| compound | theory | remark | effective work function [eV] |
|---|---|---|---|
| Mg<sub>3</sub>Si deposited on a-HfSiO<sub>4</sub>, interfacial oxygen 7 nm⁻² | ML-DFT (r2SCAN) | a learned potential made the glass; this method failed a lab check | 3.7 |
| BaCo deposited on a-ZrO<sub>2</sub>, interfacial oxygen 7 nm⁻² | ML-DFT (r2SCAN) | a learned potential made the glass; this method failed a lab check | 3.5 |
| largely disordered Y<sub>3</sub>Sc deposited on a-Al<sub>2</sub>O<sub>3</sub> | ML-DFT (r2SCAN) | a learned potential made the glass; this method failed a lab check | 3.3 |
| largely disordered BaTa on amorphous ZrO2 with 7 O/nm² between them | ML-DFT (r2SCAN) | a learned potential made the glass; this method failed a lab check | 3.4 |
| crystalline Ta<sub>3</sub>Be deposited on a-HfO<sub>2</sub>, interfacial oxygen 2 nm⁻² | ML-DFT (r2SCAN) | a learned potential made the glass; this method failed a lab check | 3.8 |
| Lu3Pt on amorphous Al2O3 | ML-DFT (r2SCAN) | a learned potential made the glass; this method failed a lab check | 3.4 |
| Re3Ir on amorphous Al2O3 | ML-DFT (r2SCAN) | a learned potential made the glass; this method failed a lab check | 4.5 |
| CaRe deposited on a-Al<sub>2</sub>O<sub>3</sub> | ML-DFT (r2SCAN) | a learned potential made the glass; this method failed a lab check | 3.3 |